Estimated by a model fitted to DFT

Calculations on a lithium interstitial defect adjacent to a lithium interstitial defect in α-alumina with estimated HSE yield an E$_b$ ($\mathrm{Li_{i}}^{-}$ + $\mathrm{Li_{i}}^{+}$ ⇌ ($\mathrm{Li_{i}}$-$\mathrm{Li_{i}}$)$^{0}$, energy released on pairing) of 1.7 eV.
Calculations on a substitutional boron impurity at the carbon site adjacent to a substitutional aluminum impurity at the carbon site in 3C-silicon carbide [#216] with ML-HSE yield an E$_b$ ($\mathrm{Al_{C}}^{+}$ + $\mathrm{B_{C}}^{-}$ ⇌ ($\mathrm{Al_{C}}$-$\mathrm{B_{C}}$)$^{0}$, energy released on pairing) of 1.13 eV.
Calculations on interstitial manganese diffusion in ordered Hf$_{0.5}$Zr$_{0.5}$O$_2$ [#7] (ordered ferroelectric, charge state +2) with ML-estimated HSE yield a migration barrier of 2.38 eV.
Calculations on a substitutional tellurium impurity at the oxygen site adjacent to a substitutional chlorine impurity at the oxygen site in beta-gallium oxide [#12] with estimated HSE (remark: shallow levels aren't counted) yield a transition level ε(3+/+) measured from the VBM of 1.37 eV.